BaPdAs in P-6m2, Ba migration by the vacancy mechanism, path: the easiest by ML-r²SCAN+rVV10 on a learned potential's paths → E_mig 1.5 eV
barium metaniobate in P4mm, diffusion of interstitial O, ion charge: 2, path: the easiest by ML-HSE06 on a learned potential's paths → E_mig 0.9 eV
Na2Cu2PoO6 in C2/m, diffusion of interstitial O, ion charge: 1, path: the easiest by ML-r²SCAN on a learned potential's paths → E_mig 1.2 eV
La2Ir in Pnma, La migration by the interstitial mechanism, path: the easiest by ML-r²SCAN on a learned potential's paths → E_mig 0.4 eV
V10Ge7 in P-31m, diffusion of interstitial Ge, path: the easiest by ML-r²SCAN on a learned potential's paths → E_mig 0.7 eV
TlAsO2 in Pbcm, As migration by the interstitial mechanism, charge: 3, path: the easiest by ML-r²SCAN on a learned potential's paths → E_mig 0.4 eV
antimony(III) telluride in R-3m, vacancy-mediated Sb self-diffusion, ion charge: 3, path: the easiest by ML-r²SCAN+rVV10 on a learned potential's paths → E_mig 1.2 eV
CdAlSbS in Pmn2_1, vacancy-mediated Sb self-diffusion, ion charge: 3, path: the easiest by ML-r²SCAN+rVV10 on a learned potential's paths → E_mig 1.3 eV